Estimated by a model fitted to DFT

Crystal, Space group, System, Theory, Result
4H-SiC, -, substitutional Mg on the C sublattice paired with a Te_C substitution, ML-HSE06, binding energy of the +1 complex 1.4 eV
monoclinic ZrO2, P21/c, Sb_Zr-Fe_i pair, ML-estimated HSE06, binding energy for all-neutral constituents 1.01 eV
wurtzite AlN, -, S on N's site next to Ta on Al's site, estimated HSE06, complex binding energy for total charge -1 1.71 eV
alpha-Al2O3, -, complex of Ca at an Al site and a Hf atom occupying an Al site, surrogate HSE06, fixed-charge binding energy for Ca_Al(-1) + Hf_Al(0) → Ca_Al–Hf_Al(-1) 0.3 eV
zinc-blende GaAs, F-43m, 1NN complex of a vacancy left by a missing As atom with As on the Ga sublattice, ML-estimated HSE06, binding energy (positive if they attract) (As_Ga(0) + v_As(+1) → As_Ga–v_As(+1)) 1.67 eV
silicon, -, nearest-neighbor pair of substitutional Te on the Si sublattice and Cl in place of one Si atom, surrogate HSE06, fixed-charge binding energy for Cl_Si(0) + Te_Si(0) → Cl_Si–Te_Si(0) 2.21 eV
monoclinic HfO2, -, O interstitial paired with substitutional Lu on the Hf site at nearest-neighbour distance, estimated HSE06, binding energy associated with Lu_Hf(-1) + O_i(+1) → Lu_Hf–O_i(0) 0.61 eV
germanium, -, first-neighbour pair formed by Cr occupying one Ge site and the O_i defect, estimated HSE06, "energy lowering upon pairing, Cr_Ge(0) + O_i(0) → Cr_Ge–O_i(0) 0.38 eV"
α-quartz SiO2, P3221, nearest-neighbour pair of the C_i defect and a single Si vacancy, estimated HSE06, defect-pair binding energy for v_Si(-4) + C_i(0) → v_Si–C_i(-4) 2.36 eV
wurtzite GaN, -, interstitial Cr next to interstitial H, ML-HSE06, binding energy (positive if they attract) (Fermi level at mid-gap) 0.04 eV
bixbyite In2O3, -, Al_In-C_i pair, ML-predicted HSE06, energy released by the reaction Al_In(0) + C_i(+1) → Al_In–C_i(+1) 0.76 eV
"Hf0.5Zr0.5O2 in hafnia's polar orthorhombic form, with Hf and Zr in alternate (001) planes", -, Na_Hf-Sb_Hf pair, ML-predicted HSE06, complex binding energy for total charge +1 0.35 eV
β-Ga2O3, C2/m, Al_Ga-Ni_Ga complex, ML-HSE06, complex binding energy with E_F at the conduction band's bottom -0.03 eV
C, Fd-3m, F_C substitutional defect with interstitial C as its nearest neighbour, ML-estimated HSE06, binding energy (positive if they attract) (F_C(-1) + C_i(0) → F_C–C_i(-1)) 6.61 eV
cuprite Cu2O, -, single Cu vacancy next to C occupying one Cu site, ML-predicted HSE06, binding energy (Fermi level at mid-gap) 1.1 eV
CuAu-I ordered InGaAs2, P-4m2, "Al_Ga-Ga_In complex, an ordered alloy", ML-predicted HSE06, equilibrium binding energy at the valence band's top -0.01 eV